Estimates, from a fitted model

Columns: ML-estimated forbidden gap [electronvolts]; ML-estimated linear thermal expansion coefficient [10⁻⁶/K]; ML-estimated volume per atom V₀ [Å^3]; ML-estimated Debye temperature [kelvin]; ML-estimated thermal conductivity [W/(m K)]
PrNdMo2O9, 3.4 9 14.44 345 1.98
EuCa0.89Sn0.11O3, 3.2 10 14.06 403 3.58
Ba2Yb1.67Bi0.33Se5, 1.5 14 29.3 191 0.71
NbNi2O3, 1.6 10 10.73 448 3.95
Mg4S11Sb4, 2.0 14 22.7 262 1.46
GeHgNa2Te4, 0.9 27 30.3 135 0.52
K2PdBr1.47Cl2.53, 1.7 43 30.5 171 1.13
K2Ga2SeS3, 3.2 22 25.6 228 1.66
As4Cd, 0.71 8 24.0 215 1.52
Cd0.98CsF3Tm0.02, 6.6 15 17.75 282 2.45
tetragonal Re0.4Ru0.6O2 [No. 92], 0.37 5.8 10.65 482 10.5
In5S24Y11, 2.3 10 23.5 282 2.11
Yb2MgPdS6, 1.0 11 20.7 267 2.03
La3Ag0.81Sn0.25Eu0.75S7, 1.8 11 23.4 262 1.08
Ba2B4O13 [P21/c], 5.2 21 12.71 335 2.71
K0.2Tl0.8H9PtC6N6, 3.1 27 12.12 215 1.58
CsErSe4Sn, 1.9 18 32.3 152 0.70
As2Ba2BiNdO10, 3.4 12 15.79 306 1.09
Ba2Cr3Ge3Se14, 1.2 12 26.2 197 0.79
Ga0.9La0.1N, 3.1 5.0 12.30 550 11.2
B4.0531C0.1689N, 3.1 5.3 7.54 1310 51
GaP3O9, 7.3 12 13.34 442 3.21
InCuGeS4, 2.2 9 21.8 269 2.09
PbMo0.7W0.3O4, 3.4 16 14.92 235 1.35